Surrogate-model predictions

* orthorhombic Ir2Si(001) on a tetragonal NiSi3P4(101) substrate: ML-r²SCAN+rVV10 (remark: this method failed a lab check: work of separation) work of separation 3.32 J/m²
* hexagonal Ho(10-10) on an orthorhombic PdSi(011) substrate: ML-r²SCAN+rVV10 work of separation 3.75 J/m²
* orthorhombic CuSe2(101) on a cubic HfN(100) substrate: ML-r²SCAN+rVV10 work of separation 2.38 J/m²
* orthorhombic Sr2SnS4(010) on an orthorhombic Sr3SiO(001) substrate: ML-r²SCAN+rVV10 work of separation 1.57 J/m²
* hexagonal Nb5N6(0001) on a hexagonal LaCu2(10-11) substrate: ML-r²SCAN+rVV10 work of separation 1.83 J/m²
* orthorhombic ZrPtGe(001) on a cubic Al(110) substrate: ML-r²SCAN+rVV10 work of separation 3.31 J/m²
* P4/nmm BaHfN2(001) on P63/mmc SrCuAs(10-10): ML-r²SCAN+rVV10 work of separation 1.27 J/m²
* orthorhombic PdSe2(001) on an orthorhombic SrZrO3(010) substrate: ML-r²SCAN+rVV10 work of separation 0.7 J/m²